At the ML-RPBE level, a (20-1) slab of monoclinic ZrTa5C5 [C2/m] shows a H adsorption energy (RPBE) of -0.36 eV.
At the ML model of the study of adsorption in HSE06 (starting from r2SCAN's structures) level, the (010) surface of Ho3Cu2Ga3 [Cmcm] shows a ΔE_H* (HSE06) of -0.47 eV.
At the ML-RPBE level, a (001) slab of tetragonal Mn15ZnGa2Fe9Si6Ni3 [P4mm] shows a *OH adsorption energy ΔE from RPBE of -0.55 eV.
According to ML-r²SCAN, a (100) slab of monoclinic Ho2Sc3Si4 [P2_1/c] has a DFT-r2SCAN adsorption energy of atomic carbon of 2.35 eV.
According to ML-r²SCAN, the (010) surface of Cu2AlSe3 [Cc] has a DFT-r2SCAN adsorption energy of atomic hydrogen of -0.26 eV.
According to ML-RPBE, a (0001) slab of trigonal platinum diphosphide [P-3m1] has a *CO adsorption energy ΔE from RPBE of -0.23 eV.
At the ML-r²SCAN level, a (0001) slab of hexagonal PGa2 [P6_222] shows an adsorption energy of CO calculated with the r²SCAN functional of -0.53 eV.
At the ML-RPBE level, a (001) slab of orthorhombic Au3AsO5 [P2_12_12_1] shows a N adsorption energy (RPBE) of 2.28 eV.
At the ML-RPBE level, a (110) slab of cubic La3Y3Cu3TcNi3W [F-43m] shows a N adsorption energy (RPBE) of -1.84 eV.
According to ML-RPBE, the (10-12) surface of Hg2VO3 [P-3m1] has a H adsorption energy (RPBE) of -0.06 eV.
At the ML model of the study of adsorption in HSE06+D4 (starting from r2SCAN+rVV10's structures) level, a (331) slab of cubic Yb6Fe23 [Fm-3m] shows a ΔE_ads(CO) at the HSE06-D4 level of -2.52 eV.
According to ML-r²SCAN, a (115) slab of tetragonal TiPt15Al4 [P4/mmm] has a DFT-r2SCAN adsorption energy of atomic hydrogen of -0.74 eV.
At the ML-RPBE level, a (112) slab of tetragonal GaCr3 [I4/mmm] shows a *OH adsorption energy ΔE from RPBE of -0.96 eV.
According to ML-BEEF-vdW, on RPBE's structures, a (0001) slab of trigonal Mn2Si [P-3m1] has a BEEF-vdW oxygen adsorption energy E_ads of -0.85 eV.
According to ML-RPBE, a (101) slab of orthorhombic V6FeTeSe9 [Pmmm] has a H adsorption energy (RPBE) of 0.14 eV.
According to ML-BEEF-vdW, on RPBE's structures, a (010) slab of orthorhombic WV [Cmmm] has a BEEF-vdW oxygen adsorption energy E_ads of -2.36 eV.
According to ML-RPBE, a (10-12) slab of hexagonal HoNiP [P6_3/mmc] has a H adsorption energy (RPBE) of -0.96 eV.
At the ML-RPBE level, a (0001) slab of rhombohedral Na3NiCr3S8 [R-3m] shows a S adsorption energy (RPBE) of 0.31 eV.
According to ML-RPBE, a (001) slab of tetragonal Ni4InAg [P4/nmm] has a *CO adsorption energy ΔE from RPBE of -0.22 eV.
According to ML-RPBE, a (100) slab of orthorhombic Mg8Zn8InRuPt6 [Cmmm] has a H adsorption energy (RPBE) of -0.23 eV.
According to ML-RPBE, a (001) slab of monoclinic Mg2RhCaSb2 [P2_1/m] has a H adsorption energy (RPBE) of -0.02 eV.
According to ML-RPBE, a (02-21) slab of rhombohedral Zr2VZn3 [R-3m] has a H adsorption energy (RPBE) of -0.77 eV.
At the ML model of the study of adsorption in HSE06 (starting from r2SCAN's structures) level, a (10-1) slab of monoclinic Y2CuZn [P2_1/m] shows a ΔE_H* (HSE06) of -0.84 eV.
At the ML-RPBE level, a (021) slab of orthorhombic cobaltous oxide [Pmmn] shows an O adsorption energy (RPBE) of 1.65 eV.
According to ML-RPBE, a (010) slab of orthorhombic HfZr2C2 [Fddd] has an O adsorption energy (RPBE) of -2.84 eV.
At the ML-BEEF-vdW, on RPBE's structures level, the (014) surface of Ti4SiSn9Ge [P21/m] shows a BEEF-vdW oxygen adsorption energy E_ads of -1.30 eV.
At the ML-r²SCAN level, the (100) surface of LaNi2Ge2 [P4/nmm] shows a DFT-r2SCAN adsorption energy of atomic nitrogen of -0.88 eV.
At the ML model of the study of adsorption in HSE06 (starting from r2SCAN's structures) level, the (10-3) surface of MoCo3Ni3 [P21/m] shows a ΔE_H* (HSE06) of -0.87 eV.
At the ML model of the study of adsorption in HSE06+D4 (starting from r2SCAN's structures) level, a (100) slab of orthorhombic ZnHfS3 [Pbam] shows a ΔE_ads(OH) at the HSE06-D4 level of 1.29 eV.
At the ML-RPBE level, the (10-14) surface of LaGa(BO3)2 [R-3] shows a H adsorption energy (RPBE) of 1.01 eV.
At the ML-RPBE level, the (10-14) surface of PdVSe4 [R-3m] shows a N adsorption energy (RPBE) of 1.49 eV.
According to ML-r²SCAN, the (10-10) surface of Zr3N2 [R-3c] has a DFT-r2SCAN adsorption energy of atomic hydrogen of -1.22 eV.